Rough figures, taken from calculations and perturbed at random

α-quartz SiO2 (P3221), first-neighbour pair formed by C occupying one Si site and Mg at a site normally held by Si / approximate HSE06 (remark: C_Si–Mg_Si can rearrange into a lower defect; the host may rearrange around Mg_Si(0)) / binding energy (positive if they attract) (between neutral defects) 1.73 eV
alpha-Al2O3 (R-3c), missing Al atom paired with a missing O atom / approximate HSE06 (remark: v_Al can rearrange into a lower defect) / neutral complex dissociation energy 7.21 eV
diamond cubic Si (Fd-3m), Sn occupying one Si site next to interstitial Si / approximate HSE06 / E_C − ε(0/-1) -0.03 eV
polar orthorhombic HfO2, single C atom replacing O immediately neighbouring one C atom in place of a host O atom / approximate HSE06 (remark: a level of C_O–C_O may be missing) / -1/-2 level relative to the VBM 4 eV
wurtzite GaN, Mg_Ga substitutional defect in the first coordination shell of S on the N sublattice / approximate HSE06 / binding energy (positive if they attract) (between neutral defects) 3.2 eV
HfZrO4 (Pc), one Ga atom in place of a host Hf atom in the first coordination shell of N at a site normally held by O, an ordered alloy / approximate HSE06 / neutral binding energy 1.72 eV
α-Ge, Al_Ge-As_Ge complex / approximate HSE06 / binding energy in the neutral charge state 0.92 eV
Y2O3 (Ia-3), interstitial Ta in charge state +5, bixbyite / approximate r2SCAN (remark: r2SCAN's barrier changed by -0.42 eV from the smaller supercell to the larger, so it may not be converged in the cell's size; In r2SCAN a form with the displaced host atom further from the guest, or the host further rearranged, lies up to 0.8 eV below the lowest compact form) / migration barrier (in all three dimensions) 2.08 eV
InGaZnO4 (P2/m), complex of Hf on the In site and a Zn atom occupying a Ga site, an ordered alloy / approximate HSE06 / binding energy (positive if they attract) (between neutral defects) 2.85 eV
CuAu-I ordered InGaAs2 (P-4m2), Si on In's site next to Te on As's site, an ordered alloy / approximate HSE06 / binding energy evaluated at the valence band's top -0.26 eV